These calculated values have been blurred a little, so none is exact

We ran approximate HSE06 hybrid DFT on a C–Ge defect pair (CO–GeZr) in monoclinic zirconium(IV) oxide and found that its binding energy (positive if they attract) (C_O(-2) + Ge_Zr(0) → C_O–Ge_Zr(-2)) is 1.49 eV.
We ran approximate HSE06 hybrid DFT on a Sr–Ta defect pair (SrHf–TaHf) in ferroelectric orthorhombic hafnium(IV) oxide (remark: some electrons of Sr_Hf–Ta_Hf(-4) may be the host's own; some electrons of Sr_Hf–Ta_Hf(-5) may be the host's own; Sr_Hf–Ta_Hf(-5) may not be converged) and found that its transition level above valence band (-4/-5) is 5.34 eV.
We ran approximate HSE06 hybrid DFT on a Ca–Cl defect pair (CaAl–ClO) in α-aluminum(III) oxide in No. 167 and found that its binding energy (positive if they attract) (between neutral defects) is 8.43 eV.
When a N–Si defect pair (NO–SiGa) in monoclinic gallium sesquioxide is calculated with approximate HSE06 hybrid DFT (remark: N_O–Si_Ga(+5) is lower with its parts further apart; N_O–Si_Ga(+5) has rearranged away from the named sites; the host may rearrange around N_O–Si_Ga(+5); N_O–Si_Ga(+5) may not be converged), the transition level above valence band (+5/+2) is 0.73 eV.
When a Bi–C defect pair (BiGe–CGe) in α-germanium is calculated with approximate HSE06 hybrid DFT, the binding energy (positive if they attract) (Fermi level at mid-gap) is 0.07 eV.
When Si on Ge's site next to a vacancy of Ge in alpha-quartz GeO2 in P3121 is calculated with approximate HSE06 hybrid DFT (remark: Si_Ge–v_Ge(0) has rearranged away from the named sites; the host may rearrange around Si_Ge–v_Ge(0); Si_Ge–v_Ge can rearrange into a lower defect; v_Ge can rearrange into a lower defect), the binding energy (positive if they attract) (Fermi level at the host's own trapped hole's level) is -0.09 eV.
We ran approximate HSE06 hybrid DFT on an O–P defect pair (OC–PC) in diamond (carbon) and found that its binding energy (positive if they attract) (Fermi level at mid-gap) is 1.85 eV.
When Si on B's site next to interstitial H in h-BN in P63/mmc is calculated with approximate HSE06 hybrid DFT, the binding energy (positive if they attract) (Si_B(+1) + H_i(-1) → Si_B–H_i(0)) is 3.03 eV.